Estimates, from a fitted model

For each compound: ML-estimated formation energy [eV/atom]; ML-estimated heat conductivity [W/(m K)]
ZrS$_{0.0336}$N$_{0.5264}$ = -1.48, 13.7
La$_4$Yb$_3$In$_{11}$ = -0.62, 12.8
Ni(GaH$_4$)$_2$ = 0.04, 3.72
YB$_3$ = -0.62, 35.6
selenium monoxide = -0.55, 3.74
CuH$_2$TeO$_5$ = -1.08, 3.61
Nb3Fe = -0.05, 18.0
Cd$_2$Si = 0.02, 7.4
DySbS4 = -1.07, 1.48
NaZnN = -0.23, 7.1
Al2IrPt = -0.99, 22.3
manganese dihydride = -0.12, 13.4
WAsAu = 0.05, 7.0
BeNO4 = -1.03, 4.08
Cd$_{0.25}$Ca$_{0.75}$Cl$_2$ (Pnnm) = -2.41, 1.31
Si$_2$Zn$_{11}$ = -0.01, 44.6